film of Ga2AsP(100) [P-4m2] [zincblende (110)] on MoSe2(0001) [P6_3/mmc] | ML-r2SCAN+rVV10 (remark: this method failed a lab check) | interfacial work of separation 0.28 J m-2
P21/c MoO2(010) on Cc Cu2GeS3(010) | ML-r2SCAN+rVV10 (remark: this method failed a lab check) | interfacial work of separation 0.79 J m-2